Estimated by a model fitted to DFT

1. Im-3m W(110) on Pm-3m FeRh(100): surrogate r2SCAN+rVV10 work of interfacial separation 4.92 J/m²
2. P4_2/mbc SeO2(100) covered by Fm-3m YH2(111): surrogate r2SCAN+rVV10 (remark: this method failed a lab check: work of separation) work of interfacial separation 2.41 J/m²
3. Ia-3 Lu2O3(110) covered by Ia-3 Gd2O3(110): surrogate r2SCAN+rVV10 work of interfacial separation 2.77 J/m²
4. P6_3/mmc Na3As(0001) covered by C2/c Pd5B2(201): surrogate r2SCAN+rVV10 (remark: this method failed a lab check: work of separation) work of interfacial separation 1.49 J/m²
5. Fm-3m LaBi(100) covered by Pm-3m Ni3Si(100): surrogate r2SCAN+rVV10 work of interfacial separation 2.48 J/m²
6. Ibam Ba2ZnAs2(010) on Fm-3m RbCl(110): surrogate r2SCAN+rVV10 work of interfacial separation 0.36 J/m²
7. Pm-3m BaNbO3(111) on Fm-3m Au(110): surrogate r2SCAN+rVV10 work of interfacial separation 2.58 J/m²
8. Cmc2_1 MoP2(010) covered by Pm-3m Ti3AlN(110): surrogate r2SCAN+rVV10 work of interfacial separation 4.14 J/m²